Surrogate-model predictions for possibly hypothetical materials:

| compound | symmetry | case | method | remark | result |
|---|---|---|---|---|---|
| Zr3GeO8 | I-42m | - | ML-LDA | - | electronic contribution to the dielectric constant 4.82 |
| CuNi2O6 | P-31m | neutral O vacancy, O-rich | ML-r2SCAN | - | ΔE$_{f}$ 0.71 eV |
| junction between InGaSb (50% In) and CdMgSe (87.5% Cd), strained to InAs$_{0.75}$Sb$_{0.25}$ (001) | - | - | ML-HSE06+SOC | this method failed a lab check | conduction-band offset (Cd$_{0.875}$Mg$_{0.125}$Se minus In$_{0.5}$Ga$_{0.5}$Sb) -0.31 eV |
| rhombohedral Ra$_{6}$ZnCdO$_{8}$ | R$\bar{3}$c, no. 167 | - | ML-r2SCAN | without LO-TO splitting | ω$_{max}$(Γ) 499 cm⁻¹ |